To the reader: each result here is what a machine-learned model estimates the named functional would give, not a calculation or measurement. Some random noise has been added.

The value we adopt for the estimated r2SCAN relaxed work of separation of LaGaO<sub>3</sub>(100) (orthorhombic perovskite type) coated with Cu(111), with 2/3 ML of B at the boundary (remark: not checked against measurements) is about 1.64 J m⁻².
Checked the estimated r2SCAN interfacial segregation energy (energy at the preferred interface site, taking the semiconductor interior as zero) for an extra Mo atom between lattice sites in the interfacial region of amorphous Sc<sub>0.6</sub>La<sub>0.4</sub>O<sub>1.5</sub>/Si(001) (remark: an idealized interface; a learned potential made the glass) and got 0.0 eV.
The table lists the estimated HSE06 E_bind (neutral defects, positive = bound) for a nearest-neighbor O_N–S_N pair in beta-Si3N4 as about 1.60 eV.
With the estimated r2SCAN functional, the interface segregation energy (lowest-energy interface site minus semiconductor bulk site) for Te on a host lattice site at the plane of contact between C<sub>49</sub>-TiSi<sub>2</sub> (C49) and Ge(001) (remark: an idealized interface) works out to -3.3 eV.
With the estimated HSE06 functional, the complex binding energy for neutral pair from neutral constituents (positive = bound) for the F–Ta complex (F(i)–Ta(Si)) in 4H-carborundum works out to 3.1 eV.
When Agᵢ–C_As in cubic GaAs is treated with estimated HSE06, the binding energy Eb for neutral pair from neutral constituents (energy cost of separating the pair) is 0.96 eV.
Turning to Sn(100) on TiSi<sub>2</sub>(001) (C49 structure) with 7.4 atoms of P per square nanometre trapped beneath the film (remark: not checked against measurements), the estimated r2SCAN relaxed adhesion energy (work per area to split the interface, minimized over which surface keeps the impurity) amounts to about 0.4 J m⁻².
In estimated r2SCAN+rVV10, the work of adhesion (energy per area to part the interface into relaxed surfaces, leaving the impurity where the energy is lower) associated with the In(101)/MoSi-terminated Mo<sub>3</sub>Si(001) (A15 type) interface after the addition of 11.8 B atoms per square nanometre (remark: this method has passed no lab check, and failed one on pairs that react) is 1.57 J m⁻².
In this work, the E_bind (neutral pair from neutral constituents, positive = bound) for a pair made of an interstitial Cl atom and an interstitial Zr atom in beta-gallium oxide (#12) at the estimated HSE06 level is 3.7 eV.
For Cl on O's site next to interstitial Nb in cubic Sc2O3 (Ia-3), we find the estimated HSE06 binding energy (positive if they attract) (between neutral defects) to be -0.6 eV.
